{"formula": "La2MnGaO6", "sg": "P21/c", "xc": "ML-r2SCAN+U", "c-axis electron effective mass [mₑ]": 1.73}
{"formula": "LiIn(SeO3)2", "sg": "I-42d", "xc": "ML-r²SCAN", "c-axis electron effective mass [mₑ]": 2.07}